Machine-learning estimates, not calculations

CaZrO3 (100) (Pnma)/Si (110) (Fd-3m) junction by ML-r2SCAN+rVV10 → work of separation 1.93 J/m²
PdAs2 (100) (Pa-3)/VP (10-10) (P63/mmc) junction by ML-r2SCAN+rVV10 → work of separation 1.49 J/m²
CuAl (11-2) (C2/m)/HfSiO4 (101) (I41/amd) junction by ML-r2SCAN+rVV10 (remark: this method failed a lab check: work of separation) → work of separation 1.31 J/m²
K2O (111) (Fm-3m)/TlSbTe2 (0001) (R-3m) junction by ML-r2SCAN+rVV10 → work of separation 0.49 J/m²
P63/mmc Tc(10-10) on P42/mnm MoO2(101) by ML-r2SCAN+rVV10 → work of separation 2.9 J/m²
Cd (10-11) (P63/mmc)/Ta2C (10-10) (P-3m1) junction by ML-r2SCAN+rVV10 → work of separation 3.1 J/m²
NiSi2 (110) (Fm-3m)/YSi (010) (Cmcm) junction by ML-r2SCAN+rVV10 → work of separation 2.13 J/m²
HfZrO4 (110) (P-1) [baddeleyite (110)]/AlO2H (100) (Pnma) junction by ML-r2SCAN+rVV10 → work of separation 1.09 J/m²
Ti(0001) on N-ended TaN(11−21) (ε-TaN structure) by ML-r2SCAN+rVV10 (remark: this method has passed no lab check, and failed one on pairs that react) → work of separation 5.03 J/m²
Pm-3m Ni3Si(110) on R-3m SrZrN2(10-14) by ML-r2SCAN+rVV10 (remark: this method failed a lab check: work of separation) → work of separation 2.93 J/m²
Fd-3m Bi2Ir2O7(100) on Pm-3m PdCu3(100) by ML-r2SCAN+rVV10 → work of separation 1.75 J/m²
PaN (111) (Fm-3m)/Na (100) (Im-3m) junction by ML-r2SCAN+rVV10 → work of separation 1.03 J/m²
ScNbO4 (010) (P2/c)/ScTaO4 (010) (P2/c) junction by ML-r2SCAN+rVV10 → work of separation 2.15 J/m²
CuScO2 (11-20) (P63/mmc)/RbF (100) (Fm-3m) junction by ML-r2SCAN+rVV10 → work of separation 0.96 J/m²
ScPt (111) (Pm-3m)/SnTe (111) (Fm-3m) junction by ML-r2SCAN+rVV10 (remark: this method failed a lab check: work of separation) → work of separation 1.71 J/m²
Pt (110) (Fm-3m)/Ti2C (110) (Fd-3m) junction by ML-r2SCAN+rVV10 → work of separation 6.5 J/m²